Estimates for ideal, clean interfaces

- CaO₂(001) [I4/mmm] covered by Ir(100) [Fm3̄m]: ML-predicted r2SCAN+rVV10 (remark: this method failed a lab check: work of separation) work of separation 3.36 J m-2
- Pm-3m PrHg(110) on F-43m GaP(110): ML-predicted r2SCAN+rVV10 (remark: this method failed a lab check: work of separation) work of separation 1.87 J m-2